Approximate values from a learned model for possibly hypothetical materials (not simulated directly)

With ML-DFT (r2SCAN), we obtain for the a-SiO2/a-HfO2 interface with Sn–Ba oxide interlayer (cation ratio 75:25) (remark: a learned potential made the glass; this method failed a lab check; the HfO2 is largely crystalline) a ΔV_th of -0.442 V.

With ML-DFT (r2SCAN), we obtain for ZrSr/a-ZrO2 (remark: a learned potential made the glass) a rigid work of separation of 3.13 J/m^2.

Calculations on Au at infinite dilution in hexagonal Sr (P6_3/mmc) with ML-DFT (r2SCAN) yield an enthalpy of solution from the pure element of -0.74 eV.

Calculations on tetragonal SrNb4O6 (P4/mmm) with ML-DFT (r2SCAN) yield a bulk resistivity at room temperature of 37.3 uOhm cm.